Output of a DFT surrogate for materials that may not exist (not first-principles results):

compound & symmetry & case & method & remark & transition level above valence band (+1/0) [eV] \\
\hline
Ca$_3$AlN$_3$ & P2$_1$/c, #14 & $\mathrm{Li_{Ca}}$ defect & ML-DD-RSH-CAM & further charges may be stable & 0.44 \\
MgHfSiO5 & C2/c & O vacancy & ML-HSE06 & further charges may be stable & 5.01 \\
BaMgTe$_2$ & Pnma, #62 & $\mathrm{La_{Ba}}$ defect & ML-r2SCAN+rVV10 with HSE06 band edges & further charges may be stable & 1.89 \\
magnesium silicon nitride & I-42d, #122 & $\mathrm{Si_{i}}$ defect & ML-r2SCAN with HSE06 band edges & further charges may be stable & 3.74 \\
CaY2S4 & Pnma & Hf on Y's site & ML-DD-RSH-CAM & further charges may be stable & 2.87 \\
gallium nitride & I432, #211 & $\mathrm{Cu_{i}}$ defect & ML-r2SCAN with HSE06 band edges & further charges may be stable & 3.03 \\
indium vanadate & P2/c, #13 & vanadium-on-In antisite defect & ML-r2SCAN with HSE06 band edges & further charges may be stable & 2.39 \\
Mg$_2$ZnO$_3$ & Cmc2$_1$, #36 & $\mathrm{F_{O}}$ defect & ML-r2SCAN with HSE06 band edges & further charges may be stable & 4.15 \\
Sr$_4$RhTaO$_8$ & Cmmm, #65 & $\mathrm{F_{O}}$ defect & ML-HSE06 & further charges may be stable & 2.30 \\
ZnO & P63mc & O on Zn's site & ML-r2SCAN with HSE06 band edges & further charges may be stable & 1.00 \\
Ga$_3$Ag$_3$Bi$_2$Sb$_2$S$_{14}$ & I-42d, #122 & $\mathrm{Ga_{Ag}}$ defect & ML-DD-RSH-CAM & further charges may be stable & 1.55 \\
germanium selenide & Pnma, #62 & $\mathrm{Ge_{Se}}$ defect & ML-r2SCAN+rVV10 with HSE06 band edges & further charges may be stable & 0.28 \\